| formula | theory | Schottky barrier Φ_n [eV] |
|---|---|---|
| Pd(001) deposited on fluorite-structured ThO2(110) | ML-r2SCAN+rVV10 with HSE06 band edges | 3.66 |
| Sb(0001) deposited on Mg-ended cubic perovskite-structured KMgF3(001) | ML-r2SCAN+rVV10 with HSE06 band edges | 5.26 |
| Al(111) deposited on rhombohedral perovskite-structured LaAlO3(10−10) | ML-r2SCAN+rVV10 with HSE06 band edges | 1.26 |
| Pt(111) deposited on wurtzite-structured ZnO(10−10) | ML-r2SCAN+rVV10 with HSE06 band edges | 0.72 |
| Tl(0001) on YTaO4(010) (M′-fergusonite structure) | ML-r2SCAN+rVV10 with HSE06 band edges | 0.89 |
| Zr(0001) deposited on GeO2(100) (rutile type) | ML-r2SCAN+rVV10 with HSE06 band edges | 0.19 |
| Ir(111) deposited on andalusite-structured Al2SiO5(101) | ML-r2SCAN+rVV10 with HSE06 band edges | 3.40 |
| Ir(111) on SrMoO4(001) (scheelite structure) | ML-r2SCAN+rVV10 with HSE06 band edges | 1.37 |
| Sb(0001) deposited on fluorite-structured PbF2(111) | ML-r2SCAN+rVV10 with HSE06 band edges | 2.49 |
| W(110) deposited on monoclinic tungsten trioxide-structured WO3(010) | ML-r2SCAN+rVV10 with HSE06 band edges | -0.15 |
| Pt(001) deposited on rock salt-structured BaO(001) | ML-r2SCAN+rVV10 with HSE06 band edges | 1.65 |
| Re(0001) deposited on β-NaFeO2-structured LiGaO2(010) | ML-r2SCAN+rVV10 with HSE06 band edges | 1.39 |
| Mo(110) deposited on matlockite-structured LaOBr(001) | ML-r2SCAN+rVV10 with HSE06 band edges | 1.23 |
| Pt(111) deposited on wolframite-structured InTaO4(010) | ML-r2SCAN+rVV10 with HSE06 band edges | 2.37 |
| TiAl(101) deposited on β-NaFeO2-structured LiGaO2(100) | ML-r2SCAN+rVV10 with HSE06 band edges | 0.92 |
| Ir(111) deposited on rhombohedral oxyfluoride-structured YOF(0001) | ML-r2SCAN+rVV10 with HSE06 band edges | 4.00 |